At the ML-r²SCAN+rVV10 level, TlNa2CsCl4 (P2/m, No. 10) shows a hole mass of 1.93 m_e.
At the ML-r²SCAN level, MnIn2Se2S2 (C2/m) shows a hole mass of 1.21 m_e.
At the ML-r²SCAN+U level, W3Mn2Cs3S2F18 (P2_1/c, No. 14) shows a hole mass of 18.0 m_e.
At the ML-r²SCAN+rVV10 level, YTlAt4 (C2/c, No. 15) shows a hole mass of 0.81 m_e.
According to ML-r²SCAN, CdBeSe2 (P-4m2) has a hole mass of 0.62 m_e.
At the ML-r²SCAN+rVV10 level, C7H13N3O5 (C222, No. 21) shows a hole mass of 7.8 m_e.
According to ML-r²SCAN, RbAu(SO4)2 (P-1) has a hole mass of 6.4 m_e.
According to ML-r²SCAN+rVV10, Ga2CaO4 (R-3m, No. 166) has a hole mass of 3.6 m_e.